Estimates for ideal, clean interfaces

compound; method; remark; work of separation [J/m²]
I4/mmm Pt2Si(101) on P63/mmc Ru(10-10); ML-predicted r2SCAN+rVV10; -; 3.65
Y2BiO2 (101) covered by FeNi3 (110); ML-predicted r2SCAN+rVV10; -; 1.74
NbB (010)/La (001) interface; ML-predicted r2SCAN+rVV10; this method has passed no lab check, and failed one on pairs that react; 2.85
P4/mmm MnPt(110) on P63/mmc Be(0001); ML-predicted r2SCAN+rVV10; -; 3.76
AlAs (110) covered by KSmS2 (10-14); ML-predicted r2SCAN+rVV10; -; 0.67
Mo2C (101) covered by Ir4Si5 (100); ML-predicted r2SCAN+rVV10; -; 4
P63mc CdSe(10-10) on P63mc CuI(10-10); ML-predicted r2SCAN+rVV10; -; 0.65
TlF3 (101) covered by PtTe (0001); ML-predicted r2SCAN+rVV10; this method failed a lab check: work of separation; 0.75
P63/mmc BaAgP(0001) on P-3m1 TiS2(0001); ML-predicted r2SCAN+rVV10; -; 0.93
cubic CdS (100) covered by Rh (100); ML-predicted r2SCAN+rVV10; this method failed a lab check: work of separation; 2.82
Ca2Ta2O7 (110) covered by Y3TaO7 (100); ML-predicted r2SCAN+rVV10; -; 1.32
Pm-3m ThTe(110) on Pm-3m MgPd(111); ML-predicted r2SCAN+rVV10; -; 2.4